{"formula": "amorphous SiO2/HfO2 gate stack with 10.9×10¹⁴ cations/cm² in its TlO_x dipole layer", "xc": "ML-DFT (r2SCAN)", "remark": "a learned potential made the glass; this method failed a lab check; the HfO2 is largely crystalline", "ΔVt [V]": -1.157}
{"formula": "(La,Pa)Ox-inserted amorphous SiO2/HfO2 (inserted cations: 50% La, 50% Pa)", "xc": "ML-DFT (r2SCAN)", "remark": "a learned potential made the glass; this method failed a lab check; the HfO2 is largely crystalline", "ΔVt [V]": -0.347}
{"formula": "amorphous SiO2/HfO2 with an oxide layer of 75% Pr and 25% Gd", "xc": "ML-DFT (r2SCAN)", "remark": "a learned potential made the glass; this method failed a lab check; the HfO2 is largely crystalline", "ΔVt [V]": -0.584}
{"formula": "amorphous SiO2/HfO2 with an oxide layer of 75% Sc and 25% Lu", "xc": "ML-DFT (r2SCAN)", "remark": "a learned potential made the glass; this method failed a lab check; the HfO2 is largely crystalline", "ΔVt [V]": -0.145}
{"formula": "amorphous SiO2/HfO2 with an oxide layer of 50% Ag and 50% In, at 10.9×10¹⁴ cations/cm²", "xc": "ML-DFT (r2SCAN)", "remark": "a learned potential made the glass; this method failed a lab check; the HfO2 is largely crystalline", "ΔVt [V]": -0.675}
{"formula": "(La,Ti)Ox-inserted amorphous SiO2/HfO2 (inserted cations: 50% La, 50% Ti)", "xc": "ML-DFT (r2SCAN)", "remark": "a learned potential made the glass; this method failed a lab check; the HfO2 is largely crystalline", "ΔVt [V]": -0.355}
{"formula": "(In,Ga)Ox-inserted amorphous SiO2/HfO2 (inserted cations: 75% In, 25% Ga)", "xc": "ML-DFT (r2SCAN)", "remark": "a learned potential made the glass; this method failed a lab check; the HfO2 is largely crystalline", "ΔVt [V]": -0.109}
{"formula": "(Ce,Ge)Ox-inserted amorphous SiO2/HfO2 (inserted cations: 50% Ce, 50% Ge)", "xc": "ML-DFT (r2SCAN)", "remark": "a learned potential made the glass; this method failed a lab check; the HfO2 is largely crystalline", "ΔVt [V]": -0.401}
{"formula": "(Ca,Ta)Ox-inserted amorphous SiO2/HfO2 (inserted cations: 75% Ca, 25% Ta)", "xc": "ML-DFT (r2SCAN)", "remark": "a learned potential made the glass; this method failed a lab check; the HfO2 is largely crystalline", "ΔVt [V]": -0.703}
{"formula": "amorphous SiO2/HfO2 with an oxide layer of 75% Ac and 25% Dy", "xc": "ML-DFT (r2SCAN)", "remark": "a learned potential made the glass; this method failed a lab check; the HfO2 is largely crystalline", "ΔVt [V]": -0.550}
{"formula": "(Ac,Bi)Ox-inserted amorphous SiO2/HfO2 (inserted cations: 50% Ac, 50% Bi)", "xc": "ML-DFT (r2SCAN)", "remark": "a learned potential made the glass; this method failed a lab check; the HfO2 is largely crystalline", "ΔVt [V]": -0.757}
{"formula": "(Bi,B)Ox-inserted amorphous SiO2/HfO2 (inserted cations: 75% Bi, 25% B)", "xc": "ML-DFT (r2SCAN)", "remark": "a learned potential made the glass; this method failed a lab check; the HfO2 is largely crystalline", "ΔVt [V]": -0.702}
{"formula": "amorphous SiO2/HfO2 with an oxide layer of 75% Nb and 25% Ti", "xc": "ML-DFT (r2SCAN)", "remark": "a learned potential made the glass; this method failed a lab check; the HfO2 is largely crystalline", "ΔVt [V]": -0.199}
{"formula": "(Sc,Ce)Ox-inserted amorphous SiO2/HfO2 (inserted cations: 75% Sc, 25% Ce)", "xc": "ML-DFT (r2SCAN)", "remark": "a learned potential made the glass; this method failed a lab check; the HfO2 is largely crystalline", "ΔVt [V]": -0.304}
{"formula": "(P,Nb)Ox-inserted amorphous SiO2/HfO2 (inserted cations: 75% P, 25% Nb)", "xc": "ML-DFT (r2SCAN)", "remark": "a learned potential made the glass; this method failed a lab check; the HfO2 is largely crystalline", "ΔVt [V]": -0.473}
{"formula": "(Be,Sr)Ox-inserted amorphous SiO2/HfO2 (inserted cations: 75% Be, 25% Sr)", "xc": "ML-DFT (r2SCAN)", "remark": "a learned potential made the glass; this method failed a lab check; the HfO2 is largely crystalline", "ΔVt [V]": -0.315}
{"formula": "(Pa,Tb)Ox-inserted amorphous SiO2/HfO2 (inserted cations: 75% Pa, 25% Tb)", "xc": "ML-DFT (r2SCAN)", "remark": "a learned potential made the glass; this method failed a lab check; the HfO2 is largely crystalline", "ΔVt [V]": -0.171}
{"formula": "(Mg,Zr)Ox-inserted amorphous SiO2/HfO2 (inserted cations: 50% Mg, 50% Zr)", "xc": "ML-DFT (r2SCAN)", "remark": "a learned potential made the glass; this method failed a lab check; the HfO2 is largely crystalline", "ΔVt [V]": -0.186}
{"formula": "(Lu,V)Ox-inserted amorphous SiO2/HfO2 (inserted cations: 75% Lu, 25% V)", "xc": "ML-DFT (r2SCAN)", "remark": "a learned potential made the glass; this method failed a lab check; the HfO2 is largely crystalline", "ΔVt [V]": -0.171}
{"formula": "a-SiO2/a-HfO2 interface with Pa–Ta oxide interlayer (cation ratio 50:50, total cation dose 3.6×10¹⁴ cm⁻²)", "xc": "ML-DFT (r2SCAN)", "remark": "a learned potential made the glass; this method failed a lab check; the HfO2 is largely crystalline", "ΔVt [V]": -0.208}
{"formula": "amorphous SiO2/HfO2 gate stack with 10.9×10¹⁴ cations/cm² in its NbO_x dipole layer", "xc": "ML-DFT (r2SCAN)", "remark": "a learned potential made the glass; this method failed a lab check; the HfO2 is largely crystalline", "ΔVt [V]": -0.238}
{"formula": "(Ce,Y)Ox-inserted amorphous SiO2/HfO2 (inserted cations: 75% Ce, 25% Y)", "xc": "ML-DFT (r2SCAN)", "remark": "a learned potential made the glass; this method failed a lab check; the HfO2 is largely crystalline", "ΔVt [V]": -0.459}
{"formula": "amorphous SiO2/HfO2 with an oxide layer of 50% Sr and 50% Zr, at 10.9×10¹⁴ cations/cm²", "xc": "ML-DFT (r2SCAN)", "remark": "a learned potential made the glass; this method failed a lab check; the HfO2 is largely crystalline", "ΔVt [V]": -0.695}